Estimated by a model fitted to DFT

ML-predicted r²SCAN+rVV10 predicts that Re(0001) deposited on C40-structured NbSi2(0001) (remark: this method has passed no lab check, and failed one on pairs that react) has a work of separation of 4.54 J/m².
ML-predicted r²SCAN+rVV10 predicts that Cu(111) on top of Nb2Se3(10-1) has a work of separation of 1.3 J/m².